Estimated by a model fitted to DFT

[ML-r2SCAN+rVV10] P3121 GaAsO4(0001) on P-3m1 SrMg2N2(0001): work of separation (WoS) = 1.9 J m-2
[ML-r2SCAN+rVV10] F-43m TmNiSb(110) on F-43m HfPdSn(100): work of separation (WoS) = 2.4 J m-2
[ML-r2SCAN+rVV10] film of ZrB₂(0001) on AgCl(100) (remark: this method failed a lab check: work of separation): work of separation (WoS) = 2.8 J m-2
[ML-r2SCAN+rVV10] film of MgAg(111) on LaRh₂(111): work of separation (WoS) = 2.4 J m-2
[ML-r2SCAN+rVV10] film of FeB(210) on Hf₃Al₃C₅(0001): work of separation (WoS) = 2.9 J m-2
[ML-r2SCAN+rVV10] film of Nb₅Ge₃(211) on BaSe₃(100) (remark: this method failed a lab check: work of separation): work of separation (WoS) = 2.4 J m-2
[ML-r2SCAN+rVV10] P-3m1 TiSe2(0001) on P6322 BaAl2O4(10-10) (remark: this method failed a lab check: work of separation): work of separation (WoS) = 0.4 J m-2
[ML-r2SCAN+rVV10] C2/m CoGe(100) on Fm-3m MnSe(100) (remark: this method failed a lab check: work of separation): work of separation (WoS) = 1.3 J m-2
[ML-r2SCAN+rVV10] film of V₃Sb(111) on MnIr(110): work of separation (WoS) = 4.4 J m-2
[ML-r2SCAN+rVV10] film of Ca₂SnO₄(010) on AgCuS(010): work of separation (WoS) = 0.8 J m-2
[ML-r2SCAN+rVV10] I4/mmm MoSi2(001) on R-3m HgIn(10-14): work of separation (WoS) = 1.5 J m-2
[ML-r2SCAN+rVV10] film of PtSi(101) on Hf₅Ge₃(101̄0): work of separation (WoS) = 3.9 J m-2